Within ML-r2SCAN+rVV10 with HSE06 band edges, the HoHg(111) (Pm-3m)/ZrS<sub>2</sub>(0001) (P-3m1) contact (remark: this method failed a lab check; 4f levels left out) is found to have an E<sub>c</sub> − E<sub>F</sub> at the interface of 0.20 eV. Within ML-r2SCAN+rVV10 with HSE06 band edges, the Au(111) (Fm-3m)/SrO<sub>2</sub>(001) (I4/mmm) contact (remark: this method failed a lab check) is found to have an E<sub>c</sub> − E<sub>F</sub> at the interface of 3.08 eV. Within ML-r2SCAN+rVV10 with HSE06 band edges, the LiPb(10-11) (R-3m)/Ba<sub>2</sub>ZrO<sub>4</sub>(001) (I4/mmm) contact, coincidence cell 2 (remark: this method failed a lab check) is found to have an E<sub>c</sub> − E<sub>F</sub> at the interface of 0.89 eV. the YSi<sub>2</sub>(10-10) (P6/mmm)/HoAuSn(100) (F-43m) contact was studied in ML-r2SCAN+rVV10 with HSE06 band edges (remark: this method failed a lab check; 4f levels left out), where its E<sub>c</sub> − E<sub>F</sub> at the interface equals 0.13 eV. the Nb<sub>3</sub>Te(110) (Pm-3n)/CdSnAs<sub>2</sub>(110) (I-42d) contact was studied in ML-r2SCAN+rVV10 with HSE06 band edges (remark: this method failed a lab check), where its E<sub>c</sub> − E<sub>F</sub> at the interface equals -0.26 eV. the CuSe<sub>2</sub>(010) (Pnnm)/GdNbO<sub>4</sub>(22-1) (C2/c) contact, coincidence cell 3 was studied in ML-r2SCAN+rVV10 with HSE06 band edges (remark: this method failed a lab check; 4f levels left out), where its E<sub>c</sub> − E<sub>F</sub> at the interface equals 2.41 eV. Within ML-r2SCAN+rVV10 with HSE06 band edges, Pm-3m Ba3SnO(110) on Fm-3m SrTe(100), fit 2 (remark: this method failed a lab check) is found to have an E<sub>c</sub> − E<sub>F</sub> at the interface of 0.06 eV. Within ML-r2SCAN+rVV10 with HSE06 band edges, Fm-3m Pt(100) on Fm-3m KCl(100) (remark: this method failed a lab check) is found to have an E<sub>c</sub> − E<sub>F</sub> at the interface of 2.89 eV. the Cu(100) (Fm-3m)/CaPdF<sub>6</sub>(01-12) (R-3) contact was studied in ML-r2SCAN+rVV10 with HSE06 band edges (remark: this method failed a lab check), where its E<sub>c</sub> − E<sub>F</sub> at the interface equals 0.89 eV. Within ML-r2SCAN+rVV10 with HSE06 band edges, the ZrRu(100) (Pm-3m)/YF<sub>3</sub>(111) (Pnma) contact (remark: this method failed a lab check) is found to have an E<sub>c</sub> − E<sub>F</sub> at the interface of 2.98 eV. P63/mmc Ti(0001) on P4mm PbTiO3(100) was studied in ML-r2SCAN+rVV10 with HSE06 band edges (remark: this method failed a lab check), where its E<sub>c</sub> − E<sub>F</sub> at the interface equals 0.15 eV. Fddd TiSi2(001) on Fm-3m GeTe(111) was studied in ML-r2SCAN+rVV10 with HSE06 band edges (remark: this method failed a lab check), where its E<sub>c</sub> − E<sub>F</sub> at the interface equals 0.22 eV.